{"formula": "hexagonal BaAgSb(10-10) with a cubic Fe(110) overlayer", "xc": "ML-r2SCAN+rVV10 with HSE06 band edges", "remark": "this method failed a lab check", "barrier height ΦBn [eV]": 0.58}